Estimated by a model fitted to DFT

With surrogate r2SCAN+rVV10, we obtain for P-6m2 NbN(10-10) on Im-3m Ir3Ge7(100) a work of separation of 2 J/m^2. With surrogate r2SCAN+rVV10, we obtain for an Ag(110) (Fm3̄m)/CdSe(110) (F4̄3m) stack (remark: this method failed a lab check: work of separation) a work of separation of 0.9 J/m^2. Calculations on Fm-3m Co2FeAl(100) on Cmcm BaPd(010) with surrogate r2SCAN+rVV10 yield a work of separation of 1.9 J/m^2. With surrogate r2SCAN+rVV10, we obtain for a PbS(100) (Fm3̄m)/SrZrO₃(100) (Pm3̄m) stack a work of separation of 1.3 J/m^2. Calculations on a Ti₅Al₂C₃(0001) (R3̄m)/HfMo₂(110) (Fd3̄m) stack with surrogate r2SCAN+rVV10 yield a work of separation of 4 J/m^2. Calculations on Pm-3m TbHg(100) on Pa-3 RuSe2(100) with surrogate r2SCAN+rVV10 (remark: this method failed a lab check: work of separation) yield a work of separation of 3.2 J/m^2. With surrogate r2SCAN+rVV10, we obtain for a VRh₃(100) (Pm3̄m)/Mg₂Ge(111) (Fm3̄m) stack (remark: this method failed a lab check: work of separation) a work of separation of 2.7 J/m^2. With surrogate r2SCAN+rVV10, we obtain for a FeNi(001) (P4/mmm)/Al₂O₃(011̄2) (R3̄c) stack (remark: this method failed a lab check: work of separation) a work of separation of 1.7 J/m^2.